Neural-network predictions for materials that may not exist (not first-principles results)

When non-crystalline Ga32.2Sc9.1O52.3N6.5 is calculated with ML-HSE06 (remark: a learned potential made the glass), the estimated gap with tail states is 3.81 eV.
When non-crystalline Mg37.5La10O52.5 is calculated with ML-HSE06 (remark: a learned potential made the glass), the estimated gap with tail states is 4.54 eV.